Estimated by a model fitted to DFT

crystal, symmetry, system, method, result
Y2O3, Ia-3, "I migration by the vacancy mechanism, bixbyite, on O's site, paired with a vacancy of O, charge -1", surrogate r2SCAN, migration barrier 3.01 eV
Y3Al5O12, Ia-3d, "Cr interstitial with charge +1, garnet", surrogate r2SCAN, kinetic barrier to long-range diffusion 0.79 eV
La2O3, -, "Pd_i in the +3 charge state, hexagonal", estimated r2SCAN, kinetic barrier to long-range diffusion 1.46 eV
Al2O3, C2/m, "0 state of Zr(i), θ-phase", surrogate HSE06, migration barrier 0.8 eV
Cu2O, Pn-3m, "interstitial Ag diffusion, cuprite, charge +2", ML-estimated r2SCAN, migration enthalpy 0.42 eV
HfO2, -, "mobile interstitial Mn [0], monoclinic", surrogate r2SCAN, energy barrier for diffusion (excluding formation) 2.61 eV
CoSi2, -, "As_Co-V_Co pair, fluorite-type", surrogate r2SCAN, long-range migration barrier 2.78 eV
SiC, -, "substitutional Cr on the C sublattice diffusing with a C vacancy in the +1 charge state, 3C", surrogate r2SCAN, migration enthalpy 5.46 eV
AlN, -, "Be interstitial with charge 0, wurtzite", ML-predicted HSE06, rate-limiting migration barrier 1.46 eV
zinc-blende ZnTe, -, Sb interstitial with charge -1, estimated r2SCAN, migration energy 0.77 eV
ZnSe, -, "interstitial Sb [+1], zinc-blende", ML-HSE06, migration barrier 0.63 eV
HfZrO4, Pc, "migration of interstitial Au, ordered ferroelectric, charge +1", surrogate r2SCAN, migration enthalpy 1.25 eV